Estimated by a model fitted to DFT

Crystal, Space group, System, Theory, Result
wurtzite AlN, P63mc, Hf on Al's site next to Ta on Al's site, ML-estimated HSE06 hybrid DFT, binding energy Eb (> 0 is attractive) for neutral pair from neutral constituents 1.28 eV
ordered Hf₀.₅Zr₀.₅O₂, Pc, "Sc_Zr-W_Hf pair, ordered alloy structure", surrogate HSE06 hybrid DFT, binding energy Eb (> 0 is attractive) for neutral pair from neutral constituents 3.01 eV
4H-SiC, P63mc, Al on Si's site next to Ru on Si's site, ML-estimated HSE06 hybrid DFT, binding energy Eb (> 0 is attractive) for Fermi energy at mid-gap 0.58 eV
bixbyite scandium oxide, -, Al_Sc-Naᵢ pair, ML-estimated HSE06 hybrid DFT, binding energy Eb (> 0 is attractive) for Al_Sc⁺ + Naᵢ⁺ -> (Al_Sc-Naᵢ)²⁺ 0.23 eV